Surrogate-model predictions

The gold-potassium pair (Au(C)–K(Si)) in 3C-SiC was studied in estimated HSE06 hybrid DFT, where its pair binding energy for neutral defects (positive if bound) equals 3.37 eV.
Within estimated HSE06 hybrid DFT, the sodium-lithium pair (Na(Hf)–Li(i)) in baddeleyite-type HfO2 (remark: shallow levels aren't counted) is found to have a trap depth E_c − E_t (0/+) of 5.13 eV.